Q: What does ML-r2SCAN meta-GGA give for Fe20Al3B6 in No. 225 (remark: without LO-TO splitting)?
A: The highest-frequency Γ mode without LO–TO splitting is 617 cm^-1.

Q: What does ML-r2SCAN with HSE06 band edges give for La3Se4 on GaAs(110) (remark: this method failed a lab check)?
A: The φ_Bn is 0.52 eV.